Surrogate-model predictions

When a chlorine substitutional on oxygen adjacent to a tin substitutional on aluminum in α-Al2O3 (R-3c, rhombohedral) is calculated with estimated HSE, the pairing energy (energy cost of separating the pair) for neutral pair from neutral constituents is 3.39 eV.